Machine-learning estimates for real and hypothetical materials (not calculations):

La₅₂N₄₈ glass (mass density 2.488 g cm⁻³) was studied in ML-r2SCAN (remark: a learned potential made the glass), where its static relative permittivity equals 20.5.
63SiO₂-16B₂O₃-7.4Al₂O₃-13.6GeO₂ glass (mol%) was studied in ML-r2SCAN (remark: a learned potential made the glass), where its static relative permittivity equals 4.14.
70.3SiO₂-21.2Al₂O₃-8.5MgO glass (mol%) was studied in ML-r2SCAN (remark: a learned potential made the glass), where its static relative permittivity equals 5.37.
Sr₀.₆₆W₀.₃₄O₁.₂₂₂N₀.₃₀₅ glass was studied in ML-r2SCAN (remark: a learned potential made the glass), where its static relative permittivity equals 11.6.
Within ML-r2SCAN, 24.1Al₂O₃-40SiO₂-13.8B₂O₃-22.1HfO₂ glass (mol%) (remark: a learned potential made the glass) is found to have a static relative permittivity of 6.91.
Within ML-r2SCAN, amorphous Si47H53 at 1.778 g/cm³ (remark: a learned potential made the glass) is found to have a static relative permittivity of 8.1.
Within ML-r2SCAN, Al₀.₅Mg₀.₂₅Zr₀.₁₆Si₀.₀₉O₁.₃₉N₀.₀₇₃ glass (remark: a learned potential made the glass) is found to have a static relative permittivity of 10.7.
39In₂O₃-23.6Ga₂O₃-22.8ZnO-14.6HfO₂ glass (mol%) was studied in ML-r2SCAN (remark: a learned potential made the glass), where its static relative permittivity equals 15.1.
Within ML-r2SCAN, 40.7La₂O₃-36.3Al₂O₃-23TiO₂ glass (mol%) (remark: a learned potential made the glass) is found to have a static relative permittivity of 17.9.
86.9Ta₂O₅-13.1HfO₂ glass (mol%) was studied in ML-r2SCAN (remark: a learned potential made the glass), where its static relative permittivity equals 19.1.
75ZrO₂-25SrO glass (mol%) was studied in ML-r2SCAN (remark: a learned potential made the glass), where its static relative permittivity equals 20.1.
79Nb₂O₅-21Al₂O₃ glass (mol%) was studied in ML-r2SCAN (remark: a learned potential made the glass), where its static relative permittivity equals 18.5.